Output of a DFT surrogate for known or invented materials (not simulated directly)

ML-r2SCAN run on LiV2Te4 [Imma] finished: orientation-averaged linear expansion coefficient α(300 K) = 17.7 ppm/°C